Surrogate-model predictions for possibly hypothetical materials (not calculations)

Compound  Symmetry  Method  Remark  Result
Sc2Pd4ZnCu  P21/c  ML-r²SCAN  -  ε2^inter(1.25 eV) 20.0
CoP2S6  C2  ML-r2SCAN+rVV10  -  phonon free energy Fph(600 K) -90 meV atom⁻¹
Mo5Fe2HfC5  P4/mmm  ML-r²SCAN  -  largest atomic magnetic moment 2.48 μ_B
SbBrCl4  C2/c  ML-r2SCAN+rVV10 shifted to the HSE06 gap  -  long-wavelength limit of the optical refractive index n∞ 1.91
C12H14N2O2S4  C2/c  ML-r2SCAN+rVV10  -  estimated minimum direct band gap 2.60 eV
Zr3RhB4  Pmmm  ML-r²SCAN  -  DOS(EF) 0.349 per eV per atom
a-Y0.77Hf0.12Ta0.11Ox  -  ML-r2SCAN with HSE06's shift  a learned potential made the glass; this method failed a lab check  refractive index at 633 nm 2.021
Nb2S5  C2/c  ML-r2SCAN+rVV10  -  Debye temperature from the mean phonon frequency 480 K